ML estimates:

[ML-r²SCAN+rVV10] K₄Mo₂OCl₁₀ in I4/mmm, calculated at 300 K: isotopically pure lattice thermal conductivity = 0.56 W m⁻¹ K⁻¹
[ML-r²SCAN+rVV10] Cs₂MnSnSe₄ in Fddd, (131) slab, from the bulk band edges: E_vac − E_VBM = 4.93 eV
[ML-r²SCAN+rVV10] CsKAsP₂ in P2₁2₁2₁: estimated band gap E_g = 1.27 eV
[ML-r2SCAN meta-GGA] Sc₄Ni₃Cu in P4/mmm, (103) slab: surface energy per unit area = 1.53 J/m^2
[ML-r2SCAN meta-GGA] Zr₂₄PH₄N₃ in I-43m: compression modulus = 119 GPa
[ML-r2SCAN meta-GGA] AgHg₂GaTeCl₃ in P-1, (01-1) slab: surface energy per unit area = 0.11 J/m^2
[an ML model of a dielectric-dependent hybrid with spin–orbit coupling] β-In₀.₅Al₁.₅O₃/β-AlGa₀.₅In₀.₅O₃ heterojunction (substrate: β-Al₀.₂₅Ga₁.₇₅O₃(001)) (remark: this method failed a lab check): barrier height for electrons going from β-Al₁.₅In₀.₅O₃ to β-AlIn₀.₅Ga₀.₅O₃ = -0.70 eV
[ML-r2SCAN meta-GGA] a-Co₀.₅₇Ta₀.₃₆Hf₀.₀₇ (remark: a learned potential made the glass; the modulus is about 15% above a fully relaxed glass's): modulus of elasticity = 154 GPa
[ML-r2SCAN meta-GGA] a-ZrO₂–crystalline W₃Al interface (remark: a learned potential made the glass): unrelaxed work of separation = 3.10 J/m^2
[an ML model of a learned potential] melt-quenched amorphous Si₀.₄₇Mg₀.₄₄Ti₀.₀₉O₁.₅₆: mass density (ρ) = 2.67 g/cm3
[ML-r²SCAN+rVV10] Cmcm BaPdS₂ (110)/P6₃/mmc MoTe₂ (0001) interface (remark: this method failed a lab check): work of separation = 0.35 J/m^2
[ML-r²SCAN+rVV10] melt-quenched amorphous Ge₀.₃₅Sb₀.₁₇S₀.₄₈ (remark: a learned potential made the glass): per-atom formation energy = -0.14 eV per atom